ML-r²SCAN predicts that crystalline Mg3Lu on a HfO2 substrate (remark: a learned potential made the glass; this method failed a lab check) has an effective work function of 3.32 eV.
ML-r²SCAN+rVV10 predicts that a-Na-Ga-O (cation ratio Na:Ga = 58:42) (remark: a learned potential made the glass) has a Young's modulus of 57 GPa.
ML-r²SCAN+rVV10 predicts that Ta2Se (001) [P4/nmm] on top of Bi2TeO6 (010) [Cmce] (remark: this method failed a lab check) has a work of separation of 0.58 J/m².
ML-r²SCAN predicts that Mo6C5 in P63/mmc has a shear modulus of 200 GPa.
ML-r²SCAN gives the ScHf3N4 (0001) surface in P6_3/mmc a work function of 3.92 eV.
ML-r²SCAN+rVV10 gives CrMoO6 in P21/c an estimated band gap of 2.34 eV.
ML-r²SCAN predicts that a-(Al0.76Y0.15B0.09)2O3 (remark: a learned potential made the glass) has a static dielectric constant of 9.5.
ML-r²SCAN+rVV10 with HSE06 band edges predicts that Na(110) on MgAl2O4(001) (spinel structure) has an electron barrier of 1.74 eV.
ML-r²SCAN predicts that TiSn2 in Fm-3m has a resistivity at 300 K of 44.6 μΩ cm.
ML-r²SCAN+D3 predicts that amorphous gallium-selenium (22 at.% Ga and 78 at.% Se) (remark: a learned potential made the glass) has an estimated gap without tail states of 1.30 eV.
ML-r²SCAN gives a single Ti ↔ Zr site swap in Cd2ZrTiO6 in Fm-3m (charge: 0) an energy to exchange two nearby atoms of -0.09 eV.
ML-r²SCAN gives the La2MnGeO6 (10-14) surface in R-3 an ionization potential of 4.74 eV.
ML-r²SCAN+rVV10, quasi-harmonic to first order gives InGa3P4 in P-43m a mean linear thermal expansion at 300 K by r2SCAN of 5.1 10⁻⁶/K.
ML-r²SCAN predicts that the Nb3Ge/InAlP2 (110) interface has an interface energy of 0.38 J/m².
ML-r²SCAN gives a neutral Mn vacancy (VMn) in MnSn2 in Cmmm (Mn-rich regime) a formation energy of 0.61 eV.
ML-RPBE gives the TbB12MoRu2 (11-22) surface in P-6m2 an adsorption energy of O by RPBE of -1.52 eV.
ML-r²SCAN gives titanium dissolved at low concentration in fcc In a heat of solution from its element of 0.28 eV.
ML-r²SCAN+rVV10 predicts that the YZn (1 1 0) surface in P4/mmm has a work function of 3.57 eV.
ML-r²SCAN+rVV10 with HSE06 band edges predicts that Ti4O5 (100) [I4/m] on Pb2OClF (001) [Cmme] (remark: this method failed a lab check) has an electron barrier of 0.24 eV.
ML-r²SCAN+rVV10 with HSE06 band edges predicts that BaF2 (111) [Fm-3m] deposited on CuGaS2 (110) [I-42d], coincidence cell 2 has a valence offset (film less substrate) of -4.52 eV.
an ML model of a dielectric-dependent hybrid + SOC gives the PbSnO3/K0.5Na0.5Ta0.25Nb0.75O3 heterojunction, (001) orientation, at the in-plane lattice constant of K0.5Ag0.5TaO3 (remark: this method failed a lab check) a hole barrier from the first layer into the second of 0.47 eV.
ML-r²SCAN+rVV10 with HSE06 band edges predicts that BaAg2 (011) [Imma] on BN (110) [F-43m] (remark: this method failed a lab check) has an electron barrier of 1.52 eV.
ML-HSE predicts that a substitutional F atom (FC) in C in Fd-3m (remark: further charges may be stable) has a transition level above valence band (0/-1) of 3.74 eV.
ML-HSE06 + SOC gives the InxGa1−xAs (x = 0.0625)/Al0.875Ga0.125As0.8125P0.1875 heterojunction, (001) orientation, at the in-plane lattice constant of GaAs (remark: this method failed a lab check) a hole barrier from the first layer into the second of 0.61 eV.